These calculated values have been blurred a little, so none is exact

4H-silicon carbide, N-O pair (N$_\text{C}$–O$_\text{C}$) by approximate HSE06 -> transition level above valence band (+3/+2) 1.13 eV
monoclinic hafnium dioxide, S-O pair (S$_\text{O}$–O$_\text{i}$) by approximate HSE06 (remark: S_O–O_i(+4) has rearranged away from the named sites; S_O–O_i(+2) has rearranged away from the named sites) -> transition level below conduction band (+4/+2) 4.35 eV
corundum (aluminium oxide), Zn-H pair (Zn$_\text{Al}$–H$_\text{i}$) by approximate HSE06 -> binding energy (positive if they attract) (Zn_Al(+1) + H_i(+1) → Zn_Al–H_i(+2)) -0.09 eV
low quartz (silicon dioxide), Ga-Sn pair (Ga$_\text{Si}$–Sn$_\text{Si}$) by approximate HSE06 (remark: some electrons of Ga_Si–Sn_Si(-2) may be the host's own) -> binding energy (positive if they attract) (Ga_Si(-1) + Sn_Si(-1) → Ga_Si–Sn_Si(-2)) -1.07 eV